Estimates for ideal, clean interfaces

1. YbPd(111) on TaGe<sub>2</sub>(10-11): estimated r²SCAN+rVV10 work of separation W<sub>sep</sub> 3.09 J/m2
2. NbSb<sub>2</sub>(20-1) on TmAu(110): estimated r²SCAN+rVV10 work of separation W<sub>sep</sub> 2.03 J/m2
3. IrO<sub>2</sub>(100) on YPO<sub>4</sub>(110): estimated r²SCAN+rVV10 (remark: this method failed a lab check: work of separation) work of separation W<sub>sep</sub> 1.28 J/m2
4. Pm-3m PdCu3(110) on P-421c Pd4S(100): estimated r²SCAN+rVV10 work of separation W<sub>sep</sub> 3.42 J/m2
5. R-3c InF3(01-12) on P-3m1 Sm2O2S(0001): estimated r²SCAN+rVV10 work of separation W<sub>sep</sub> 1.47 J/m2
6. ErAs(100) on NbFeSb(110): estimated r²SCAN+rVV10 (remark: this method failed a lab check: work of separation) work of separation W<sub>sep</sub> 1.81 J/m2
7. Fe(110)/LaPO<sub>4</sub>(001): estimated r²SCAN+rVV10 (remark: this method failed a lab check: a work of adhesion's change between two substrates) work of separation W<sub>sep</sub> 1.05 J/m2
8. Y<sub>3</sub>Ge<sub>5</sub>(010) on TaAs<sub>2</sub>(10-1): estimated r²SCAN+rVV10 work of separation W<sub>sep</sub> 1.46 J/m2
9. ScGe(001) on Mo(110): estimated r²SCAN+rVV10 work of separation W<sub>sep</sub> 3.38 J/m2
10. P6/mmm MgB2(0001) on Fm-3m Rh(110): estimated r²SCAN+rVV10 work of separation W<sub>sep</sub> 5 J/m2
11. ScAl<sub>3</sub>(100) on NiSi<sub>2</sub>(110): estimated r²SCAN+rVV10 work of separation W<sub>sep</sub> 2.32 J/m2
12. Ti<sub>2</sub>GaN(0001) on CuAl(11-2): estimated r²SCAN+rVV10 work of separation W<sub>sep</sub> 4.06 J/m2